Surrogate-model predictions

ZrO2 (P21/c), Y migration by the interstitial mechanism, monoclinic, charge +3 / estimated r2SCAN / migration barrier: 2.17 eV
corundum Al2O3, Ru_i diffusion, 4+ charge state / estimated HSE06 / migration barrier: 4.53 eV